Surrogate-model predictions

P6/mmm YCu5(10-10) on C2/m CuAl(10-1)
functional: surrogate r2SCAN+rVV10
work of separation (WoS): 3.25 J m⁻²

P63/mmc MoTe2(0001) on I-42m Ag2BaGeS4(100)
functional: surrogate r2SCAN+rVV10
work of separation (WoS): 0.26 J m⁻²

cubic Au(111)/tetragonal Pd4S(001)
functional: surrogate r2SCAN+rVV10
work of separation (WoS): 2.83 J m⁻²

tetragonal CuAl2(110)/tetragonal MnPd(110)
functional: surrogate r2SCAN+rVV10
work of separation (WoS): 3.1 J m⁻²

cubic VTc(110)/monoclinic TaSb2(20-1)
functional: surrogate r2SCAN+rVV10
work of separation (WoS): 2.87 J m⁻²

cubic NaCl(100)/trigonal CaZn2P2(10-11)
functional: surrogate r2SCAN+rVV10
work of separation (WoS): 0.48 J m⁻²

orthorhombic ScSi(111)/orthorhombic Zn2SnO4(100) [spinel (110)]
functional: surrogate r2SCAN+rVV10
remark: this method failed a lab check: work of separation
work of separation (WoS): 2.43 J m⁻²

cubic Li2Se(111)/rhombohedral RbDyS2(0001)
functional: surrogate r2SCAN+rVV10
work of separation (WoS): 0.27 J m⁻²

F-43m AlSb(100) on Fdd2 Ba3P4(110)
functional: surrogate r2SCAN+rVV10
work of separation (WoS): 1.19 J m⁻²

orthorhombic Gd3NbO7(010)/tetragonal Si3Ge(110) [diamond structure (100)]
functional: surrogate r2SCAN+rVV10
work of separation (WoS): 1.13 J m⁻²

Aem2 Bi2TeO5(100) on Fm-3m LiF(100)
functional: surrogate r2SCAN+rVV10
work of separation (WoS): 0.35 J m⁻²

orthorhombic CuSe2(001)/orthorhombic Nb2C(100)
functional: surrogate r2SCAN+rVV10
work of separation (WoS): 3.5 J m⁻²

hexagonal Ti2GaN(0001)/orthorhombic BaPd(010)
functional: surrogate r2SCAN+rVV10
work of separation (WoS): 1.44 J m⁻²

cubic Cu(110)/cubic TiN(100)
functional: surrogate r2SCAN+rVV10
work of separation (WoS): 1.74 J m⁻²

tetragonal PrOBr(001)/cubic Ge(110)
functional: surrogate r2SCAN+rVV10
work of separation (WoS): 0.23 J m⁻²

P43212 SiO2(100) on P-3m1 Ag2BaS2(0001)
functional: surrogate r2SCAN+rVV10
work of separation (WoS): 1.24 J m⁻²

P-3m1 CaMg2N2(0001) on P-3m1 Mg3Nb6O11(0001)
functional: surrogate r2SCAN+rVV10
work of separation (WoS): 1.41 J m⁻²

cubic YPtSb(110)/tetragonal BiOBr(001)
functional: surrogate r2SCAN+rVV10
work of separation (WoS): 0.54 J m⁻²

Ce(001) deposited on rock salt-structured KCl(001)
functional: surrogate r2SCAN+rVV10
remark: this method failed a lab check: a work of adhesion's change between two substrates
interfacial cleavage energy: 0.38 J m⁻²

rhombohedral MoB2(10-14)/tetragonal AgLaOS(001)
functional: surrogate r2SCAN+rVV10
remark: this method failed a lab check: work of separation
work of separation (WoS): 1.58 J m⁻²

monoclinic Hf2Te(100)/trigonal SiO2(10-10)
functional: surrogate r2SCAN+rVV10
remark: this method failed a lab check: work of separation
work of separation (WoS): 2.22 J m⁻²

I41/amd GdVO4(100) on I-42d CuGaS2(101)
functional: surrogate r2SCAN+rVV10
work of separation (WoS): 0.47 J m⁻²

trigonal IrGe4(0001)/hexagonal YCo5(10-10)
functional: surrogate r2SCAN+rVV10
work of separation (WoS): 3.56 J m⁻²

hexagonal SrAg5(10-10)/hexagonal ZrB2(0001)
functional: surrogate r2SCAN+rVV10
work of separation (WoS): 2.7 J m⁻²